Estimates for ideal, clean interfaces

ML-predicted r²SCAN+rVV10 predicts that Fm-3m TiC(100) on P-3m1 Ge2Sb2Te5(0001) (remark: this method failed a lab check: work of separation) has an ideal work of separation of 0.44 J/m².
ML-predicted r²SCAN+rVV10 gives I-42d CuInSe2(110) on R-3 Ba2BiSbO6(11-20) an ideal work of separation of 0.64 J/m².
ML-predicted r²SCAN+rVV10 predicts that a film of loellingite FeAs₂ (010) on cubic Cu₃TaSe₄ (110) has an ideal work of separation of 0.65 J/m².
ML-predicted r²SCAN+rVV10 predicts that a film of CsCl-type YbPd (111) on hexagonal YCu₅ (112̄1) has an ideal work of separation of 2.77 J/m².
ML-predicted r²SCAN+rVV10 gives a film of hexagonal Ti₅Si₃ (101̄0) on trigonal Ag₂F (011̄1) an ideal work of separation of 3.42 J/m².
ML-predicted r²SCAN+rVV10 gives a film of NaTl-type LiGa (111) on bcc K (111) an ideal work of separation of 0.53 J/m².
ML-predicted r²SCAN+rVV10 predicts that a film of hexagonal YCu₅ (0001) on trigonal AlPO₄ (0001) (remark: this method failed a lab check: work of separation) has an ideal work of separation of 1.99 J/m².
ML-predicted r²SCAN+rVV10 gives a film of L12 ThRh₃ (100) on orthorhombic AgCuS (001) (remark: this method failed a lab check: work of separation) an ideal work of separation of 3.2 J/m².